- RbCaLuTeO₆ (F4̄3m): ML-r2SCAN bulk elastic modulus 147 GPa
- tetragonal SrAu₂O₄(112)/cubic LiZn(111) stack, lattice match 3: ML-r²SCAN+rVV10 (remark: this method failed a lab check) work of separation 3.8 J/m^2
- Sb2Se6O21 (P-1), (011) surface, from the bulk band edges: ML-HSE06 E_vac − E_VBM 9.5 eV
- a-SiO₂/a-HfO₂ interface with Te–Gd oxide interlayer (cation ratio 75:25): ML-r2SCAN (remark: a learned potential made the glass; this method failed a lab check; the HfO2 is largely crystalline) shift in threshold voltage -0.71 V
- FrTaN2 (I-42d), (101) surface: ML-r2SCAN E_vac − E_VBM 2.6 eV
- amorphous Hf71Si20Y9 oxynitride with 8% N: ML-r²SCAN+rVV10 (remark: a learned potential made the glass) volumetric mass density 7.8 g/cc
- amorphous Ni54La41Ti5: ML-r2SCAN (remark: a learned potential made the glass) volumetric mass density 7.2 g/cc
- Zr₆InSb(110) slab (Pm3̄): ML-r2SCAN specific surface energy 1.7 J/m^2
- MnPa₄O₁₀(001) slab (I4/m): ML-r2SCAN hydrogen adsorption energy calculated with the r²SCAN functional -0.2 eV
- gold (Im3̄m), Sc at infinite dilution: ML-r2SCAN solution energy E_sol (elemental solute reference) -2.5 eV
- MgSnIr2 (Fm-3m): ML-r2SCAN bulk elastic modulus 198 GPa
- Li₂Ba₃Zr(PO₄)₄ (P3): ML-r2SCAN G 31 GPa